Machine-learning estimates, not calculations

ML-HSE06 hybrid DFT predicts that N on O's site next to interstitial Be in anatase TiO2 in I41/amd has a binding energy E_b (positive = bound) for N(O)′ + Beᵢ•• -> (N(O)–Beᵢ)• of 0.44 eV.